Al₀.₆₂₅Ga₀.₃₇₅As₀.₈₁₂₅Sb₀.₁₈₇₅/In₀.₆₂₅Ga₀.₃₇₅As heterojunction, (001) orientation, at the in-plane lattice constant of Si₀.₂₅Ge₀.₇₅ by ML-HSE06 with spin–orbit coupling (remark: this method failed a lab check) -> conduction band lineup (second layer measured from the first layer) -0.7 eV
amorphous SiO₂–HfO₂ dielectric stack incorporating a layer of Ac–Te–O with cation fractions of 50% Ac and 50% Te by ML-r2SCAN meta-GGA (remark: a learned potential made the glass; this method failed a lab check; the HfO2 is largely crystalline) -> V_t shift -0.66 V
Al₂O₃-MgO-Ta₂O₅ glass (molar ratio 56.3:31.9:11.8) by ML-r2SCAN+rVV10 (remark: a learned potential made the glass) -> formation energy -3.2 eV/atom
Ba₂HgI₆ in #14 by ML-r2SCAN+rVV10 -> E_form -1.5 eV/atom